1. Cu₅LaSi (space group P4̄): ML-HSE06 estimated VBM–CBM gap 0.00 eV
2. BeCu₂SiTe₄ (space group Pc): ML-DD-RSH-CAM with spin-orbit coupling estimated VBM–CBM gap 1.34 eV
3. Li2Mn3Si3O10 (space group C2/c): ML-HSE06 estimated VBM–CBM gap 4.12 eV
4. C₁₅H₁₂N₂O₆ (space group P1̄): ML-HSE06 estimated VBM–CBM gap 3.15 eV
5. SnSr₄Te₅ (space group C2/m): ML-HSE06 estimated VBM–CBM gap 2.39 eV
6. AgF₁₁PdZr₂ (space group P3₂21): ML-GW (G0W0@HSE06) estimated VBM–CBM gap 5.70 eV
7. CaK₂Pt₂S₄ (space group C2/m): ML-HSE06 estimated VBM–CBM gap 1.67 eV
8. CdLaNaO₆Te (space group P2₁/m): ML-HSE06 estimated VBM–CBM gap 3.95 eV
9. BaCaMgP₂ (space group Cmc2₁): ML-G0W0 with spin-orbit coupling estimated VBM–CBM gap 1.81 eV
10. In₂LiN₄Ta (space group Pmn2₁): ML-DD-r²SCANH with spin-orbit coupling estimated VBM–CBM gap 3.26 eV
11. Cr₇Si₇Te₁₈Ti₈Zr₈ (space group P1̄): ML-HSE06 estimated VBM–CBM gap 0.00 eV
12. AgBaS₂ScSe (space group Cmcm): ML-DD-RSH-CAM with spin-orbit coupling estimated VBM–CBM gap 2.20 eV
13. Na2Ca3Cl8 (space group C2/m): ML-HSE06 estimated VBM–CBM gap 6.87 eV
14. FS₂ScSr (space group P4/mmm): ML-HSE06 estimated VBM–CBM gap 2.23 eV
15. KRb16Na7Sr8Br40 (space group Cm): ML-HSE06 estimated VBM–CBM gap 5.34 eV
16. Ca₅H₂O₆ (space group P3̄m1): ML-HSE06 estimated VBM–CBM gap 5.49 eV